# Machine-learning estimates for real and hypothetical materials (not first-principles results)

| Crystal | Symmetry | Functional | Result |
|---|---|---|---|
| SnY3Te4 | #65 | ML-r2SCAN+rVV10 | colour CIELAB (L*) 61.2 |
| VNi5In | #123 | ML-r2SCAN | states at the Fermi level 0.322 per eV per atom |